ML-r2SCAN gives cubic InNi₄S₄ (P4̄3m) a formation energy from the elements of -0.4 eV/atom.
ML-r2SCAN gives Fe2Co2CuPt7 (P63/mmc) a shear modulus of elasticity of 87 GPa.
ML-r2SCAN predicts that rhombohedral Cl₄H₃K (R3̄c) has a mh of 4 m₀.
ML-r2SCAN+rVV10 gives amorphous Si₀.₄₅B₀.₃₇Ge₀.₀₉P₀.₀₉O₁.₈₆ (remark: a learned potential made the glass) a Young's modulus E of 45 GPa.
ML-r2SCAN gives cubic PoS₂ (Fd3̄m) a mh of 1.1 m₀.
ML-r2SCAN predicts that amorphous La46Ca22Ti32 (remark: a learned potential made the glass) has a density of 4.6 g/cc.
ML-r2SCAN with HSE06 band edges gives N on O's site in MgGeO3 (Pbca) (remark: further charges may be stable) a charge-state transition level (-/0) referenced to the VBM of 2.4 eV.
ML-HSE06 with spin–orbit coupling predicts that the InGaAs (43.75% In)/InGaSb (25% In) interface, strained to InAs₀.₉₃₇₅P₀.₀₆₂₅ (110) (remark: this method failed a lab check) has a band offset CBM(In₀.₂₅Ga₀.₇₅Sb) − CBM(In₀.₄₃₇₅Ga₀.₅₆₂₅As) of 1.0 eV.
ML-r2SCAN with HSE06 band edges gives a Cl substitutional on O (ClO) in tetragonal Au₂BaO₄ (I4₁/a) (remark: further charges may be stable) a charge-state transition level (0/+) referenced to the VBM of 2.3 eV.
ML-r2SCAN+rVV10 gives CsLi2Sr8Cu2Tc4Cl5 (P21/m) a formation energy from the elements of -1.0 eV/atom.
ML-r2SCAN gives ErAu on Si(110) a γ_int of 0.5 J/m^2.
ML-r2SCAN predicts that a neutral Mo-site vacancy (VMo) in hexagonal In₁₉Mo₁₅ (P6₃/m) (in the molybdenum-rich limit) has a defect formation energy of 0.8 eV.
ML-r2SCAN predicts that a neutral N-site vacancy (VN) in hexagonal CN₂Re₇ (P6̄m2) (in the nitrogen-rich limit) has a defect formation energy of 1.5 eV.
ML-r2SCAN predicts that tetragonal ordered Ge₀.₅Si₀.₅Te₂ (I4̄) (T = 300 K) has a lattice thermal conductivity κl in the absence of isotopic disorder of 2.3 W/m·K.
ML-r2SCAN predicts that the Ti(Cu) alloy at 600 K has a free energy of grain boundary segregation of -0.4 eV.
ML-r2SCAN gives amorphous Ge62B38 oxide (remark: a learned potential made the glass) a dielectric constant κ (static) of 4.9.